crystal  space group  theory  hole mass [m_e]
NaSnBrF2  P21/m  ML-r2SCAN  1.58